Estimated by a model fitted to DFT

Fm-3m KI(110) deposited on P4$_1$2$_1$2 TeO$_2$(110) by ML-r2SCAN+rVV10 => W$_{sep}$ 0.4 J m⁻²
P6$_3$/mmc Tc(0001) deposited on I-42d MgGeP$_2$(001) by ML-r2SCAN+rVV10 (remark: this method failed a lab check: work of separation) => W$_{sep}$ 3 J m⁻²
Cmc21 K2S3(110) on P63/mmc GaS(0001) by ML-r2SCAN+rVV10 => W$_{sep}$ 0.2 J m⁻²
Pm-3m FeNi$_3$(110) deposited on R-3m Sr$_2$NBr(10-14) by ML-r2SCAN+rVV10 (remark: this method failed a lab check: work of separation) => W$_{sep}$ 1.2 J m⁻²
I4$_1$md NbP(103) deposited on Fd-3m YNi$_2$(100) by ML-r2SCAN+rVV10 => W$_{sep}$ 3.3 J m⁻²
Fm-3m Co$_2$FeSi(110) deposited on Cmce Ga(001) by ML-r2SCAN+rVV10 => W$_{sep}$ 2.8 J m⁻²
β-YF3-type YF$_3$(001) covered by Al(111) by ML-r2SCAN+rVV10 (remark: this method failed a lab check: a work of adhesion's change between two substrates) => W$_{sep}$ 0.6 J m⁻²
Fm-3m ThN(100) deposited on P6$_3$/mmc AuSn(0001) by ML-r2SCAN+rVV10 => W$_{sep}$ 2.3 J m⁻²